formula  symmetry  system  theory  remark  result
BaYAgSe3  Cmcm  La on Ba's site  ML-HSE06  further charges may be stable  transition level above valence band (+1/0) 2.04 eV
hexagonal InN(11-20)/monoclinic BaBiO3(10-1) interface  -  -  ML-r2SCAN+rVV10 with HSE06 band edges  -  valence offset (film less substrate) -0.54 eV